AlMg2NaTe4 (I-42m) by ML-HSE06 hybrid DFT → estimated E_gap 3.08 eV
HfSi17N24 (Pm) by ML-GW (G0W0 from r2SCAN) → estimated E_gap 5.20 eV
rubidium indium diselenide (P63/mmc) by ML-HSE06 hybrid DFT → estimated E_gap 2.02 eV
V4Mo3Tc (R-3m) by ML-HSE06 hybrid DFT → estimated E_gap 0.00 eV
La3AlCu4Se4 (Pm-3n) by ML-HSE06 hybrid DFT → estimated E_gap 0.00 eV
CdGaF5·7H2O (P-1) by ML-HSE06 hybrid DFT → estimated E_gap 6.57 eV
InCo6Sb (R3m) by ML-HSE06 hybrid DFT → estimated E_gap 0.00 eV
AuAgI2Br2 (C2/c) by ML-HSE06 hybrid DFT → estimated E_gap 1.13 eV
IrPdCo2 (Cmmm) by ML-HSE06 hybrid DFT → estimated E_gap 0.00 eV
Bi2Co3Se2 (C2/m) by ML-HSE06 hybrid DFT → estimated E_gap 0.00 eV
K2CsF3 (P-3m1) by ML-HSE06 hybrid DFT → estimated E_gap 7.78 eV
Ni14La8Ge5As3 (P4/mmm) by ML-HSE06 hybrid DFT → estimated E_gap 0.00 eV